| compound | space group | system | functional | remark | result |
|---|---|---|---|---|---|
| ZrNi2Tl | No. 63 | - | ML-r²SCAN | - | predicted VBM–CBM gap 0.00 eV |
| TiV26C27 | No. 225 | - | ML-GGA-PBEsol | - | predicted VBM–CBM gap 0.00 eV |
| Al0.5625Ga0.4375P/In0.1875Ga0.8125P0.5Sb0.5 on In0.1875Ga0.8125As(110) | - | - | ML-HSE06 + spin-orbit coupling | this method failed a lab check | valence-band edge of the first layer above that of the second layer -0.98 eV |
| Ge16H4IrN4F14 | No. 2 | - | ML-r2SCAN+rVV10 | - | hole effective mass 4.1 m_e |
| TaC(100)–monolayer PtS2 interface | - | - | ML-r2SCAN+rVV10 with HSE06 band edges | this method failed a lab check | n-type Schottky barrier 0.75 eV |
| SiAg8BPt4S4 | No. 121 | (001)-oriented surface | an ML model of the study of adsorption in HSE06 (starting from r2SCAN+rVV10's structures) | - | HSE06-calculated sulfur adsorption energy ΔE_S -0.07 eV |
| Hf2N2Se | No. 194 | - | ML-r²SCAN | without LO-TO splitting | top zone-centre optical mode 648 1/cm |
| K2PtCl6(110) [Fm-3m] on top of SrZrO3(110) [Pm-3m] | - | - | ML-r2SCAN+rVV10 | this method failed a lab check | work of separation W_sep 0.49 J/m^2 |
| Ba3Ga2O6(001) [I4/mmm] contacted by Al(100) [Fm-3m] | - | - | ML-r2SCAN+rVV10 with HSE06 band edges | this method failed a lab check | n-type Schottky barrier -0.20 eV |
| Li15Si4 | No. 220 | - | ML-r²SCAN | - | shear modulus of elasticity 21.2 GPa |
| MgS0.1875Se0.8125/Hg0.375Mg0.625S0.625Se0.375 on InAs(001) | - | - | ML-HSE06 + spin-orbit coupling | this method failed a lab check | conduction-band edge of the second layer above that of the first layer -1.10 eV |
| Rb2S3(110) [Cmc2_1]/BaTe(100) [Fm-3m] interface | - | - | ML-r2SCAN+rVV10 with HSE06 band edges | - | valence-band edge of the film above that of the substrate -0.31 eV |
| La3Zr2Ge3Te2Se12 | No. 11 | - | ML-HSE06 | - | predicted VBM–CBM gap 0.00 eV |
| amorphous Ga19As34Ge7Se40 | - | - | ML-r2SCAN+rVV10 | a learned potential made the glass | density 4.73 g/cm³ |
| Ru2B3 in contact with CdTe(110) | - | - | ML-r2SCAN with HSE06 band edges | this method failed a lab check | n-type Schottky barrier -0.01 eV |
| Cs6CdF8 | No. 148 | - | ML-r²SCAN | - | hole effective mass 19.1 m_e |
| Bi2Ti2O7 | No. 12 | Co_Ti | ML-r2SCAN with HSE06 band edges | further charges may be stable | E(-1/0) - E_VBM 1.11 eV |
| Ba6Nb2Bi | No. 71 | - | ML-r²SCAN | - | plasma energy ħω_p 1.44 eV |
| C12H16CdN12O16K2 | No. 12 | - | ML-r2SCAN+rVV10 | - | conduction-band effective mass 3.6 m_e |
| ilmenite-structured MgTiO3(0001) covered by CoAl(110) | - | - | ML-r2SCAN+rVV10 | this method failed a lab check | work of separation W_sep 0.83 J/m^2 |
| YBi3Te6 | No. 11 | (Bi_Y + Y_Bi) defect complex, charge: 0 | ML-r2SCAN+rVV10 | - | energy required to interchange two atoms on nearby lattice sites 0.08 eV |
| Zr2Ru5SnSi2 | No. 127 | - | ML-r²SCAN | - | predicted VBM–CBM gap 0.00 eV |
| EuGa4Se7 | No. 8 | - | ML-HSE06 | - | predicted VBM–CBM gap 1.84 eV |
| Si2NiSn14Pd4Rh7 | R-3m | - | ML-GGA-PBEsol | - | compression modulus 127 GPa |
| interface between Zr3Os and amorphous SiO2 | - | - | ML-r²SCAN | a learned potential made the glass; this method failed a lab check | metal gate effective work function 3.55 eV |
| MnPd5Al2 | No. 139 | (001)-oriented surface | ML-r²SCAN | - | energy of fluorine adsorption with the regularized-restored SCAN (r²SCAN) functional -1.39 eV |
| AgNbxSb1−xO3 (x = 0.5)–BaxPb1−xSnO3 (x = 0.5) heterointerface on BaSnO3(001) | - | - | an ML model of a dielectric-dependent hybrid + spin-orbit coupling | this method failed a lab check | valence-band edge of the first layer above that of the second layer 0.42 eV |
| SrMg2As2(10-11) [P-3m1] contacted by Co(0001) [P6_3/mmc], fit 3 | - | - | ML-r2SCAN+rVV10 with HSE06 band edges | this method failed a lab check | n-type Schottky barrier 0.53 eV |
| Na7PtC29 | No. 51 | - | ML-r²SCAN | - | predicted VBM–CBM gap 0.00 eV |
| Mg2GeO4 | Pnma | Co on Ge's site | an ML model of the study of a defect (r2SCAN, against HSE06's band edges, with one trapped carrier's self-interaction removed) | further charges may be stable | defect formation energy at mid-gap under the most favorable growth conditions 1.45 eV |
| Pd2NiTe6 | No. 162 | - | ML-r2SCAN+rVV10 | - | plasma energy ħω_p 4.63 eV |
| SbAsH3F6 | C2/c | - | ML-HSE06 | - | predicted VBM–CBM gap 5.76 eV |